Wherever a method is named below, the value is a machine-learned estimate of what it would give, not a calculation or measurement. Some random noise has been added.

Note on the Ru_i defect at the buried interface of amorphous In0.9P0.1O1.6-covered Si(001) (remark: an idealized interface; a learned potential made the glass): interfacial segregation energy with ML-estimated r²SCAN is 0.3 eV.
Q: What is the ML-estimated HSE06 attachment energy (one extra neutral interstitial joining a neutral cluster, positive if bound) for diamond-cubic Ge containing an extra W atom between lattice sites attached to a monovacancy with two Se substituted in its first shell? A: 2.4 eV.
Estimated complex binding energy (> 0 is attractive) for neutral pair from neutral constituents for an interstitial Li atom paired with Au on the In site in bixbyite indium oxide (Ia-3, no. 206) (ML-estimated HSE06): 2.0 eV.
[ML-estimated r²SCAN] The interfacial work of separation (both surfaces relaxed, impurity retained by the one that binds it more strongly) for an overlayer of Cd(0001) on SiC(110) (zinc blende type) with 3.7e14 atoms/cm² of F at the buried interface (remark: not checked against measurements) is about 1.2 J/m^2.
The ML-estimated r²SCAN data give the dopant segregation energy (best interface site relative to the semiconductor interior, negative if the interface is preferred) for one Nb atom in an interstitial position at the buried interface of SrSi (relaxed from COD 1538529)-covered Ge(001) (remark: an idealized interface) as -2.3 eV.
For the binding energy (positive if they attract) (between neutral defects) for the Sc_Si-Pt_i complex in Si, the ML-estimated HSE06 value is about 3.0 eV.
For the interface between Pd(111) and cubic perovskite-type KTaO3(110) containing 1.3e15 Mn atoms per square centimetre (remark: this method failed a lab check: a work of adhesion's change between two substrates), we find the ML-estimated r2SCAN+rVV10 interfacial work of separation (both surfaces relaxed, impurity retained by the one that binds it more strongly) to be about 1.9 J/m^2.
The ML-estimated HSE06 number for the pair binding energy for neutral pair from neutral constituents (positive = bound) of a vacancy of Ti next to interstitial Mo in rutile TiO2 (P42/mnm) is about 9.6 eV.
In this work, the energy of segregation (dopant at the optimal interface site minus dopant in the semiconductor) for one Ga atom in place of a host Si atom at the boundary between Si(001) and a film of YPb2 (remark: an idealized interface) at the ML-estimated r²SCAN level is -0.77 eV.
Estimated binding energy E_b (neutral defects, positive means attraction) for B on Si's site next to interstitial Pt in zinc-blende SiGe (F-43m, an ordered alloy) (ML-estimated HSE06): 1.37 eV.
Checked the ML-estimated HSE06 binding energy for neutral defects (positive if bound) for the (Liᵢ + Mg_Ge) complex in zinc blende Si₀.₅Ge₀.₅ (ordered alloy structure) and got about 1.9 eV.
For TiAl(101) on anti-rutile-type Ti2N(101) with 8.8 atoms of O per square nanometre between them (remark: not checked against measurements), the ML-estimated r²SCAN interfacial work of separation is 2.2 J/m^2.
ML-estimated HSE06 predicts the association energy for neutral pair from neutral constituents (positive = bound) for a complex of a bismuth dopant on a selenium site and a zinc interstitial (Bi_Se–Zn_i) in zincblende SeZn (No. 216) to be 2.4 eV.
For a defect pair of Pd at the La position and Bi at the Al position in rhombohedral perovskite lanthanum aluminum oxide, the ML-estimated HSE06 binding energy (positive if they attract) (between neutral defects) is 2.0 eV.
Within ML-estimated HSE06, the pairing energy (neutral pair from neutral constituents, energy released on pairing) for Ta in an interstitial position neighboring Fe in an interstitial position in zinc-blende Si₀.₅Ge₀.₅ (an ordered alloy) comes to 1.11 eV.
Going by ML-estimated HSE06, the complex binding energy for neutral pair from neutral constituents (energy released on pairing) for the Al_{Si}-Pd_{Ge} complex in zinc-blende SiGe (ordered alloy) should be 0.4 eV.
With exchange and correlation described by ML-estimated HSE06, the binding energy (positive if they attract) (between neutral defects) for vanadium replacing Si neighboring Cr replacing Si in zinc-blende Si0.5Ge0.5 (alloy with ordered site occupancy) is 1.3 eV.
